{"formula": "trigonal W3V8Ti(11-20) surface", "sg": "P3m1", "xc": "ML-r2SCAN", "WF [eV]": 3.93}